Machine-learning estimates, not calculations

* SnO(001) on HfSe₂(0001): ML-predicted r2SCAN+rVV10 work of separation 0.26 J/m2
* Ti₃AlN(110) on Cu₂CdGeSe₄(103): ML-predicted r2SCAN+rVV10 (remark: this method failed a lab check: work of separation) work of separation 3.43 J/m2
* Im-3m W(110) on I4/mmm Nd2O2Te(103): ML-predicted r2SCAN+rVV10 (remark: this method failed a lab check: work of separation) work of separation 1.78 J/m2
* P42/nmc ZrO2(101) on P63mc AlN(0001)A: ML-predicted r2SCAN+rVV10 work of separation 2.86 J/m2
* Nb₃Te(110) on CsAuCl₃(112): ML-predicted r2SCAN+rVV10 (remark: this method failed a lab check: work of separation) work of separation 2.61 J/m2
* NiSb₂(010) on CaF₂(111): ML-predicted r2SCAN+rVV10 (remark: this method failed a lab check: work of separation) work of separation 0.21 J/m2
* Zn(0001)/TiSi₂(111) (C49 type): ML-predicted r2SCAN+rVV10 (remark: this method has passed no lab check, and failed one on pairs that react) work of separation 1.48 J/m2
* Pm-3m FeCo(110) on R-3m RbErS2(10-14): ML-predicted r2SCAN+rVV10 (remark: this method failed a lab check: work of separation) work of separation 1.46 J/m2
* Fd-3m LaRh2(100) on Pm-3m K3OI(100): ML-predicted r2SCAN+rVV10 (remark: this method failed a lab check: work of separation) work of separation 1.73 J/m2
* NbAu₂(11-20) on Ca₄As₂O(101): ML-predicted r2SCAN+rVV10 (remark: this method failed a lab check: work of separation) work of separation 1.78 J/m2
* C2/m CuAl(001) on I41/amd WB(112): ML-predicted r2SCAN+rVV10 work of separation 2.96 J/m2
* Bi(0001) on CeO2(111) (fluorite structure): ML-predicted r2SCAN+rVV10 (remark: this method failed a lab check: a work of adhesion's change between two substrates) work of separation 0.38 J/m2